Output of a DFT surrogate for possibly hypothetical materials:

We ran ML-r2SCAN on Zn4Ge3Te (Pmm2, #25) and found that its interband ε2 (5 eV) is 9.4. We ran ML-r2SCAN on hexagonal Cs2NaGaF6 and found that its hole Frohlich coupling is 21.9.